| Crystal | Space group | System | Functional | Remark | Result |
|---|---|---|---|---|---|
| orthorhombic Al2PdSr2 | #71 | - | ML-r²SCAN | - | shear modulus 22 GPa |
| orthorhombic Cl7Fe2Tl2 | #74 | - | ML-r2SCAN+U+rVV10 | - | estimated band gap 1.1 eV |
| monoclinic BaBi2O4 | #12 | antisite bismuth on the barium sublattice (Bi_Ba), at the allowed chemical potentials that minimize its formation energy | ML-r2SCAN+rVV10 with HSE06 band edges | further charges may be stable | formation energy with Fermi level in mid gap -0.4 eV |
| rutile ruthenium dioxide (100)/tetragonal barium orthostannate (001) stack, coincidence cell 2 | - | - | ML-r2SCAN+rVV10 | this method failed a lab check | work of separation 0.5 J/m² |
| W3Co–hafnium oxide interface | - | - | ML-r²SCAN | a learned potential made the glass | unrelaxed work of separation 3.0 J/m² |
| amorphous Co62P29Ta9 | - | - | ML-r²SCAN | a learned potential made the glass | density 9.0 g/cm³ |
| AgNbO3/PbHfO3 on BaTiO3(001) | - | - | an ML model of a dielectric-dependent hybrid + SOC | this method failed a lab check | hole barrier from the first layer into the second 0.0 eV |
| amorphous Ti38La33Al29 oxide | - | - | ML-r²SCAN | a learned potential made the glass | static dielectric constant 20 |
| orthorhombic HfInLiSe4 | #74 | - | ML-r²SCAN | without LO-TO splitting | highest zone-center phonon frequency 296 cm⁻¹ |
| niobium in tungsten at 750 K | - | - | ML-r²SCAN | - | free energy of segregation to grain boundaries -0.3 eV |
| Sn-terminated zirconium tin carbide (0001) (211 MAX structure) covered by sodium(110) | - | - | ML-r2SCAN+rVV10 | this method failed a lab check | work of separation 1.4 J/m² |
| monoclinic AgO6PSb | #15 | - | ML-r²SCAN | - | bulk modulus 106 GPa |
| Mn7Al2FeCo2Rh24 | R-3m | - | ML-r²SCAN | - | shear modulus 109 GPa |
| orthorhombic Ba3Ca2Ir(101) | #71 | - | an ML model of the study of adsorption in HSE06 (starting from r2SCAN's structures) | - | adsorption energy of O by HSE06 -2.2 eV |
| W7TcSn2 | Pmma | - | ML-r²SCAN | - | shear modulus 103 GPa |
| tetragonal GeS2Se12Si6 | #82 | Se_i migration, ion charge: 1, path: the easiest | ML-HSE06 on a learned potential's paths | - | migration barrier 0.6 eV |
| interface between BO1.09N0.27 and SiGe | - | - | ML-r2SCAN with hybrid band edges | a learned potential made the glass; this method failed a lab check | electron barrier 3.9 eV |
| hexagonal Ir3OsSb2Sc | #194 | Sb_i migration, path: the easiest | ML-r2SCAN on a learned potential's paths | - | migration barrier 1.0 eV |
| tetragonal Np3Rb4S8Sc | #111 | - | ML-r2SCAN+rVV10 | - | mean electron effective mass 0.5 electron masses |
| triclinic Ni2O5Y2 | #2 | - | ML-r2SCAN+U+rVV10 | - | bulk modulus 152 GPa |
| Ca3BiIn | Pmmn | - | ML-r2SCAN+rVV10 | without LO-TO splitting | highest zone-center phonon frequency 204 cm⁻¹ |
| triclinic C12Pt2Sb2Ti9Zr6 | #1 | - | ML-r²SCAN | - | formation energy -0.9 eV per atom |
| rhodium(111)–single-layer zirconium nitride chloride interface | - | - | ML-r2SCAN+rVV10 with HSE06 band edges | this method failed a lab check | electron barrier 0.3 eV |
| TaN-terminated ditantalum nitride (−12−11) (ε-Fe2N structure) covered by aluminum(111) | - | - | ML-r2SCAN+rVV10 | this method failed a lab check | work of separation 3.1 J/m² |
| TiCu on AlP(110) | - | - | ML-r2SCAN with HSE06 band edges | this method failed a lab check | electron barrier 0.5 eV |
| C6H5O4N3 | P21/c | - | ML-DD-RSH-CAM | - | estimated band gap 4.8 eV |
| nickel disilicide (111)–single-layer palladium diselenide interface | - | - | ML-r2SCAN+rVV10 with HSE06 band edges | this method failed a lab check | electron barrier 1.0 eV |
| orthorhombic Al2CO (aluminum monoxycarbide) | #33 | - | ML-r²SCAN | - | formation energy -1.5 eV per atom |
| divanadium carbide (110) (ζ-Fe2N structure) covered by cobalt aluminide (110) | - | - | ML-r2SCAN+rVV10 | this method failed a lab check | work of separation 3.8 J/m² |
| Ba2SrCo2As4 | C2/m | - | ML-r2SCAN+rVV10 | - | bulk modulus 50 GPa |
| crystalline V on amorphous HfSiO4 | - | - | ML-r²SCAN | a learned potential made the glass | unrelaxed work of separation 2.8 J/m² |
| In0.0625Al0.3125Ga0.625As/In0.875Al0.125As0.375P0.625 interface on In0.25Al0.75As(001) | - | - | ML-HSE06 + SOC | this method failed a lab check | hole barrier from the first layer into the second 0.1 eV |